Estimates for ideal, clean interfaces

[ML-estimated r²SCAN+rVV10] monoclinic TaSb₂(101̄) on B₂₇-TiB(101): work of separation = 2.87 J/m²
[ML-estimated r²SCAN+rVV10] orthorhombic HfSi(001) on CsCl-type TbZn(111): work of separation = 2.62 J/m²
[ML-estimated r²SCAN+rVV10] I4/mcm W2B(211) on P4/nmm LaCuOS(001) (remark: this method failed a lab check: work of separation): work of separation = 2.68 J/m²
[ML-estimated r²SCAN+rVV10] hexagonal Cd(0001) on B2 ErMg(100): work of separation = 1.93 J/m²
[ML-estimated r²SCAN+rVV10] pyrite-type CuS₂(110) on cubic NiMnSb(110): work of separation = 2.13 J/m²
[ML-estimated r²SCAN+rVV10] CsCl-type SmRh(110) on cubic BAs(110) (remark: this method failed a lab check: work of separation): work of separation = 2.54 J/m²
[ML-estimated r²SCAN+rVV10] bcc Mo(110) on trigonal Si₃N₄(101̄0) (remark: this method failed a lab check: work of separation): work of separation = 3.68 J/m²
[ML-estimated r²SCAN+rVV10] Ru(0001)/Ti-terminated Ti₃SiC₂(0001) (312 MAX structure) interface (remark: this method has passed no lab check, and failed one on pairs that react): work of separation = 5.56 J/m²
[ML-estimated r²SCAN+rVV10] I4/mmm Pt2Si(100) on R-3m BaSiF6(11-20) (remark: this method failed a lab check: work of separation): work of separation = 0.3 J/m²
[ML-estimated r²SCAN+rVV10] hexagonal V₂AlC(0001) on palmierite-type Ba₃P₂O₈(0001) (remark: this method failed a lab check: work of separation): work of separation = 0.73 J/m²
[ML-estimated r²SCAN+rVV10] fcc Cu(111) on orthorhombic YGe(001): work of separation = 2.22 J/m²
[ML-estimated r²SCAN+rVV10] hexagonal Zr₅Si₃(0001) on hexagonal HfB₂(0001): work of separation = 4.74 J/m²